Surrogate-model predictions for real and hypothetical materials

FrHgSb (P6_3/mmc), (10-17) facet by ML-r²SCAN+rVV10 => work function φ 3.24 eV
Ba7V4O17 (R-3m) by ML-r2SCAN => static relative permittivity 17.4
ZnPtP4 (P21/c), (100) surface by ML-r2SCAN => ionization potential 4.98 eV
GdInCl6 (C2) by ML-r²SCAN+rVV10 => mh* 2.70 m_e
BaC2S5 (Cm) by ML-HSE06 => clamped-ion dielectric permittivity ε(∞) 3.88
La2Pt12Ga7 (P-6), (12-31) facet by ML-r2SCAN => γ_surf 1.29 J m-2
GaSiAsO5 (R3) by ML-r²SCAN+rVV10 => mh* 5.1 m_e
4H-SiC/Be0.7Mg0.3O interface by ML-r²SCAN with hybrid band edges (remark: a learned potential made the glass; this method failed a lab check) => electron barrier height 1.32 eV
ZnC2O4·3H2O (P-1) by ML-r²SCAN+rVV10 => mh* 7.7 m_e
AcAsS (Pnma), (201) surface by ML-r2SCAN => ionization potential 4.20 eV
C14H14ClBrO2S (P-1) by ML-r²SCAN+rVV10 => predicted band gap 3.52 eV
Pb2ZnNiO6 (R3) by ML-r²SCAN+U => ΔEf -1.20 eV/atom
perovskite PrScO3(101)/tetragonal GeO2(100) junction by ML-r²SCAN+rVV10 with HSE06 band edges (remark: 4f levels left out) => barrier height for holes going from PrScO3 to GeO2 0.93 eV
amorphous (Al2O3)0.86(B2O3)0.14 by ML-r²SCAN with HSE06's shift (remark: a learned potential made the glass; this method failed a lab check) => predicted Eg (Tauc) 5.81 eV
RbZnP (P4/nmm), Zn on P's site, in the growth that favours it most by ML-r²SCAN with HSE06 band edges (remark: further charges may be stable) => formation energy (EF = Eg/2) 1.78 eV
RbNaNdTaO5 (P4/nmm), (112) surface by ML-r2SCAN => γ_surf 0.78 J m-2